Source of all values: a machine-learned model estimating the named method's output, not calculations or measurements. Some random noise has been added.

Using ML-estimated HSE06, we find that the sequential binding energy (energy with which the preformed neutral cluster holds one further neutral interstitial) for the Fe_i defect held at the S3V cluster in Ge is 2.7 eV.
When an In–Mg defect pair (InSi–MgSi) in diamond cubic Si (Fd-3m) is treated with ML-estimated HSE06, the association energy for neutral pair from neutral constituents (energy cost of separating the pair) is 1.02 eV.
For F on Si's site next to Na on Si's site in diamond cubic Si (Fd-3m), the ML-estimated HSE06 E<sub>bind</sub> for neutral defects (positive = bound) is 3.73 eV.
The ML-estimated HSE06 result for the association energy (neutral pair from neutral constituents, positive means attraction) of a B–Mg defect pair ($\mathrm{B_{i}}$–$\mathrm{Mg_{Si}}$) in Si-I is 4.1 eV.
Evaluating the total cluster binding energy for a vacancy with two Mg and one Zn on neighbouring lattice sites in diamond-cubic Ge (Fd-3m, cubic) (remark: all defects neutral) with ML-estimated HSE06 gives 3.3 eV.
ML-estimated HSE06 | Au on Si's site next to Mn on Ge's site in zinc-blende SiGe (F-43m, an ordered alloy) | pair binding energy (neutral defects, positive means attraction) | 0.3 eV
Within the ML-estimated HSE06 approximation, the cumulative binding energy for a vacancy with one B and three In on neighbouring lattice sites in Si (remark: all defects neutral) takes the value 5.29 eV.
With the ML-estimated HSE06 functional, the association energy for neutral pair from neutral constituents (energy released on pairing) for a defect pair of Ba at a substitutional site and Zn at a substitutional site in diamond-cubic germanium works out to about 1.5 eV.
The ML-estimated HSE06 binding energy (neutral pair from neutral constituents, positive = bound) for the B_Ge–Zn_Ge complex in Ge is 0.1 eV.
In the ML-estimated HSE06 description of Ca_Si–Znᵢ in zinc-blende Si₀.₅Ge₀.₅ (ordered mixed crystal), the binding energy (positive if they attract) (between neutral defects) is about 2.5 eV.
In ML-estimated HSE06, the binding energy of the complex (neutral pair from neutral constituents, isolated defects minus complex) associated with Ru on Ge's site next to interstitial Pt in zinc-blende SiGe (F-43m, an ordered alloy) is 1.3 eV.
With exchange and correlation described by ML-estimated HSE06, the pairing energy for neutral pair from neutral constituents (isolated defects minus complex) for an Au–Na defect pair (Au(Si)–Na(i)) in Si is about 1.07 eV.
Density functional theory with ML-estimated HSE06 puts the pairing energy (positive means attraction) for neutral defects for W on Si's site next to interstitial Na in diamond cubic Si (Fd-3m) at 1.5 eV.
With exchange and correlation described by ML-estimated HSE06, the complex binding energy (positive if bound) for neutral pair from neutral constituents for substitutional Al paired with substitutional Hf in diamond-cubic Ge is -0.1 eV.
